Surrogate-model predictions for materials that may not exist (not calculations):

With ML-r2SCAN+rVV10 with HSE06 band edges, we obtain for a cubic LaRh2(111)/orthorhombic Sr2Si(100) stack (remark: this method failed a lab check) an Ec − EF at the interface of 0.23 eV. Calculations on P4/mmm CoPt(100) on Fm-3m Mg2Sn(111) with ML-r2SCAN+rVV10 with HSE06 band edges (remark: this method failed a lab check) yield an Ec − EF at the interface of 0.04 eV. With ML-r2SCAN+rVV10 with HSE06 band edges, we obtain for Pmmn TaNi3(010) on I-42m Cu2ZnGeSe4(001) (remark: this method failed a lab check) an Ec − EF at the interface of 0.27 eV. With ML-r2SCAN+rVV10 with HSE06 band edges, we obtain for P63/mmc Zr(0001) on P-62m NaO(0001) (remark: this method failed a lab check) an Ec − EF at the interface of 1.66 eV. Calculations on a fcc Cu(111)/tetragonal CuGaTe2(110) stack with ML-r2SCAN+rVV10 with HSE06 band edges (remark: this method failed a lab check) yield an Ec − EF at the interface of 0.62 eV. With ML-r2SCAN+rVV10 with HSE06 band edges, we obtain for a cubic PtSn2(111)/tetragonal PrOCl(001) stack (remark: this method failed a lab check; 4f levels left out) an Ec − EF at the interface of 2.09 eV. With ML-r2SCAN+rVV10 with HSE06 band edges, we obtain for a face-centered cubic Ag(100)/tetragonal Ga2AsP(112) [zincblende (110)] stack (remark: this method failed a lab check) an Ec − EF at the interface of 1.16 eV. With ML-r2SCAN+rVV10 with HSE06 band edges, we obtain for I41md TaAs(001) on P-3m1 SrMg2N2(0001) (remark: this method failed a lab check) an Ec − EF at the interface of 0.91 eV. With ML-r2SCAN+rVV10 with HSE06 band edges, we obtain for a tetragonal Cr5B3(112)/tetragonal ZnP2(001) stack (remark: this method failed a lab check) an Ec − EF at the interface of 0.88 eV. With ML-r2SCAN+rVV10 with HSE06 band edges, we obtain for P63/mmc Ti(10-10) on P-1 Bi4O7(010) (remark: this method failed a lab check) an Ec − EF at the interface of 0.21 eV. Calculations on a tetragonal Nb3Si2(110)/tetragonal Zr3GeO8(001) stack with ML-r2SCAN+rVV10 with HSE06 band edges (remark: this method failed a lab check) yield an Ec − EF at the interface of 1.34 eV. With ML-r2SCAN+rVV10 with HSE06 band edges, we obtain for a fcc Cu(111)/tetragonal NbO2(101) stack (remark: this method failed a lab check) an Ec − EF at the interface of 0.43 eV.